Surrogate-model predictions

Calculations on a film of Ta(100) on Sc$_2$Si$_2$O$_7$(010) with surrogate r2SCAN+rVV10 (remark: this method failed a lab check: work of separation) yield a work of separation of 1.64 J/m2.
Calculations on a film of TaMoN(001) on ScVO$_4$(110) with surrogate r2SCAN+rVV10 (remark: this method failed a lab check: work of separation) yield a work of separation of 1.55 J/m2.